ML-r2SCAN meta-GGA gives orthorhombic Hf₃IrN [#63] a predicted band gap of 0.00 eV.

ML-r2SCAN meta-GGA gives tetragonal Ta₂SiPt [#123] a predicted band gap of 0.00 eV.

ML-r2SCAN meta-GGA predicts that rhombohedral Y₈BSe₄S₃ [#166] has a predicted band gap of 0.00 eV.

ML-r²SCAN+rVV10 gives triclinic Rb₃CaMgICl₆ [#2] a predicted band gap of 4.77 eV.

ML-r2SCAN meta-GGA predicts that CeMgAl [Imma] has a predicted band gap of 0.00 eV.

ML-r2SCAN meta-GGA gives orthorhombic Hf₃Pd₂CuTi₃ [#59] a predicted band gap of 0.00 eV.

ML-r²SCAN+rVV10 gives monoclinic Cs₂VTe₂S [#3] a predicted band gap of 0.68 eV.

ML-r2SCAN meta-GGA predicts that orthorhombic PrZrO₂N [#31] (remark: 4f levels left out) has a predicted band gap of 2.76 eV.